{"formula": "Ga9Fe9B14O48", "sg": "P1", "xc": "ML-r2SCAN+U", "K0 [GPa]": 191}